Surrogate-model predictions

hexagonal Ta2AlC (0001) covered by hexagonal Dy (10-11); estimated r2SCAN+rVV10; work of separation per unit area 3.44 J/m2
Cd(0001) on ZrSi(111) (FeB structure); estimated r2SCAN+rVV10 (remark: this method has passed no lab check, and failed one on pairs that react); interface separation energy 1.59 J/m2
hexagonal CuI (10-10) covered by hexagonal CdS (0001)A; estimated r2SCAN+rVV10; work of separation per unit area 0.48 J/m2
Ce (001) on top of GeO2 (0001) (quartz structure); estimated r2SCAN+rVV10 (remark: this method failed a lab check: a work of adhesion's change between two substrates); interface separation energy 1 J/m2
hexagonal Zr (10-10) covered by monoclinic Ni5Ge3 (110); estimated r2SCAN+rVV10; work of separation per unit area 4.26 J/m2
orthorhombic Y3Ge4 (001) covered by W (100) [Im-3m]; estimated r2SCAN+rVV10; work of separation per unit area 3.41 J/m2
R-3m KDyS2(0001) on I4/mmm Sr4P2O(110); estimated r2SCAN+rVV10; work of separation per unit area 0.79 J/m2
trigonal PtSe2 (0001) covered by tetragonal TiGa3 (101); estimated r2SCAN+rVV10; work of separation per unit area 1.14 J/m2
cubic KMgH3 (110) covered by hexagonal Ti (10-11); estimated r2SCAN+rVV10 (remark: this method failed a lab check: work of separation); work of separation per unit area 1.84 J/m2
Pm-3m LaMg(110) on Cmcm Hf3AlN(010); estimated r2SCAN+rVV10; work of separation per unit area 2.49 J/m2
hexagonal TaSi2 (0001) covered by orthorhombic ZrSi (111); estimated r2SCAN+rVV10; work of separation per unit area 3.29 J/m2
cubic LaP (100) covered by cubic HfPdSn (110); estimated r2SCAN+rVV10; work of separation per unit area 1.81 J/m2